Machine-learning estimates, not calculations

1. CrO2(110) covered by Co2MnGe(110): ML-r2SCAN+rVV10 work of separation 2.22 J/m²
2. film of Tl(0001) on delafossite-structured PtCoO2(01−12): ML-r2SCAN+rVV10 (remark: this method has passed no lab check, and failed one on pairs that react) work of separation 1.31 J/m²
3. Ba2OTe(001) covered by TiSi(110): ML-r2SCAN+rVV10 (remark: this method failed a lab check: work of separation) work of separation 0.82 J/m²
4. Ag2SiO3(001) covered by Ta(100): ML-r2SCAN+rVV10 (remark: this method failed a lab check: work of separation) work of separation 3.43 J/m²
5. I4/mmm TaNi2(112) on Fm-3m Ag(100): ML-r2SCAN+rVV10 work of separation 2.59 J/m²
6. film of Li(110) on Zr-ended aluminium diboride-structured ZrB2(0001): ML-r2SCAN+rVV10 (remark: this method has passed no lab check, and failed one on pairs that react) work of separation 2.12 J/m²
7. P63/mmc Tc(0001) on R-3m SmSI(0001): ML-r2SCAN+rVV10 (remark: this method failed a lab check: work of separation) work of separation 0.56 J/m²
8. cubic La(100) covered by MnPd(101): ML-r2SCAN+rVV10 work of separation 2.72 J/m²
9. Pa-3 PdAs2(100) on Fm-3m ZrO2(111): ML-r2SCAN+rVV10 (remark: this method failed a lab check: work of separation) work of separation 0.68 J/m²
10. Sn(101) covered by Ti5Si3(10-11): ML-r2SCAN+rVV10 work of separation 2.52 J/m²
11. BaSnO3(100) covered by cubic CdSe(100): ML-r2SCAN+rVV10 work of separation 1.16 J/m²
12. film of Ni(111) on B-type pentoxide-structured Nb2O5(100): ML-r2SCAN+rVV10 (remark: this method failed a lab check: a work of adhesion's change between two substrates) work of separation 1.33 J/m²
13. Bi2SiO5(100) covered by MnTiO3(01-12): ML-r2SCAN+rVV10 work of separation 1.9 J/m²
14. Fd-3m Bi2Ru2O7(100) on Fd-3m ZnAl2S4(100): ML-r2SCAN+rVV10 (remark: this method failed a lab check: work of separation) work of separation 2.5 J/m²
15. In4Te3(010) covered by LiGa(100): ML-r2SCAN+rVV10 (remark: this method failed a lab check: work of separation) work of separation 0.61 J/m²
16. LiNbO2(0001) covered by hexagonal Co(10-10): ML-r2SCAN+rVV10 (remark: this method failed a lab check: work of separation) work of separation 1.02 J/m²
17. F-43m ZnS(110) on P-3m1 HfS2(0001): ML-r2SCAN+rVV10 work of separation 0.21 J/m²
18. Sm2O2S(0001) covered by YbPd(110): ML-r2SCAN+rVV10 (remark: this method failed a lab check: work of separation) work of separation 1.32 J/m²
19. K(110) on Ti-ended CaTiO3(010) (orthorhombic perovskite structure): ML-r2SCAN+rVV10 (remark: this method failed a lab check: a work of adhesion's change between two substrates) work of separation 0.99 J/m²
20. ScF3(100) covered by MgS(100): ML-r2SCAN+rVV10 work of separation 0.52 J/m²
21. I41/amd Zr9S2(001) on Fm-3m HfC(100): ML-r2SCAN+rVV10 work of separation 2.69 J/m²
22. RuSb2(101) covered by V5Si3(110): ML-r2SCAN+rVV10 (remark: this method failed a lab check: work of separation) work of separation 3.33 J/m²
23. MoSi2(001) covered by Ti5Si4(001): ML-r2SCAN+rVV10 work of separation 3.57 J/m²
24. P-421c Pd4S(110) on Pnma IrGe(011): ML-r2SCAN+rVV10 work of separation 3.2 J/m²
25. cubic ZnS(111)B covered by MoSi2(110): ML-r2SCAN+rVV10 (remark: this method failed a lab check: work of separation) work of separation 1.14 J/m²
26. Pnma Ir2Si(001) on F-43m ScPtSb(110): ML-r2SCAN+rVV10 (remark: this method failed a lab check: work of separation) work of separation 2.74 J/m²
27. BaB2O4(11-20) covered by PdTe2(0001): ML-r2SCAN+rVV10 (remark: this method failed a lab check: work of separation) work of separation 0.42 J/m²
28. Cu2CdSnTe4(001) covered by CoSi2(110): ML-r2SCAN+rVV10 (remark: this method failed a lab check: work of separation) work of separation 1.19 J/m²
29. Cmcm YGe(001) on Pnma CaTiO3(010): ML-r2SCAN+rVV10 (remark: this method failed a lab check: work of separation) work of separation 1.75 J/m²
30. PbS(100) covered by LaB6(111): ML-r2SCAN+rVV10 (remark: this method failed a lab check: work of separation) work of separation 0.72 J/m²
31. film of Co(0001) on rhombohedral perovskite-structured LaAlO3(10−14): ML-r2SCAN+rVV10 (remark: this method failed a lab check: a work of adhesion's change between two substrates) work of separation 1.36 J/m²
32. R-3m Sr2NBr(10-14) on F-43m LiAlSi(110): ML-r2SCAN+rVV10 work of separation 0.89 J/m²